These calculated values have been blurred a little, so none is exact

| Compound | Space group | Case | Theory | Remark | Result |
|---|---|---|---|---|---|
| monoclinic HfO2 | P21/c | hydrogen interstitial defect next to carbon on the oxygen site | approximate DFT-HSE06 | - | transition level above valence band (+1/-1) 3.35 eV |
| 4H-SiC | - | carbon interstitial next to sulfur on the carbon site | approximate DFT-HSE06 | S_C–C_i(+3) is lower with its parts further apart; the host may rearrange around S_C–C_i(+3) | binding energy (positive if they attract) (Fermi level at the valence band's top) -2.72 eV |
| α-quartz SiO2 | P3221 | sodium interstitial defect next to carbon on the silicon site | approximate DFT-HSE06 | C_Si–Na_i can rearrange into a lower defect | binding energy (positive if they attract) (Fermi level at mid-gap) 0.26 eV |
| InP | - | phosphorus monovacancy next to selenium on the phosphorus site | approximate DFT-HSE06 | the host may rearrange around Se_P–v_P(0) | transition level above valence band (+2/0) 0.64 eV |
| Si | - | substitutional zinc atom next to a substitutional platinum atom | approximate DFT-HSE06 | at or just beyond a band edge in HSE06 | transition level above valence band (-1/-2) 1.03 eV |
| GaN | - | migration of the beryllium interstitial, 2+ charge state | approximate DFT-r2SCAN | - | migration barrier (within the (0 0 1) plane) 1.37 eV |